# Learned estimates of DFT results for possibly hypothetical materials (not simulated directly)

Sc3Cd2Ge3O12 (Cm, #8)
functional: ML-PBEsol
shear modulus: 49 GPa

Sn5Nb16C12 (P63/mmc, #194)
functional: ML-r²SCAN+rVV10
shear modulus: 111 GPa

BaSc4W3N9 (P2/m)
functional: ML-r2SCAN
shear modulus: 106 GPa

RuAg6Mg4LaO12 (R-3c, #167)
functional: ML-r2SCAN
shear modulus: 36.3 GPa

ZnBaB5AsH12 (Cm, #8)
functional: ML-r²SCAN+rVV10
shear modulus: 8.2 GPa

GaCu6PtRh2 (P21/c)
functional: ML-r2SCAN
shear modulus: 59 GPa

Nb2Ti2Ba2Se5S4 (C2/m, #12)
functional: ML-r²SCAN+rVV10
shear modulus: 26.6 GPa

BaAgAuIn (R3m)
functional: ML-r2SCAN
shear modulus: 17.1 GPa